Surrogate-model predictions

Formula, Functional, Remark, Ideal work of separation (W_sep) [J/m^2]
P-42₁m BaTe₃(100) covered by Fm-3m Co₂MnSi(111), surrogate r2SCAN+rVV10, this method failed a lab check: work of separation, 2.3